Surrogate-model predictions

SiC [F-43m], In migration by the interstitial mechanism, 3C, charge +1 by estimated HSE06 → kinetic barrier to long-range diffusion 2.5 eV
monoclinic HfO2 [P21/c], nearest-neighbour pair of Al occupying one Hf site and a single Hf vacancy by ML-predicted HSE06 → binding energy with pair and constituents neutral 1.17 eV